Machine-learning estimates for known or invented materials

With ML-r2SCAN+rVV10, we obtain for ZrIr3(100) grown on BaAu2O4(112) (remark: this method failed a lab check) an ideal work of separation of 4.49 J m-2.
With ML-HSE06 + SOC, we obtain for In0.25Ga0.75As0.125Sb0.875/Al0.625Ga0.375Sb on Al0.875Ga0.125Sb(001) (remark: this method failed a lab check) a hole barrier from In0.25Ga0.75As0.125Sb0.875 into Al0.625Ga0.375Sb of 0.26 eV.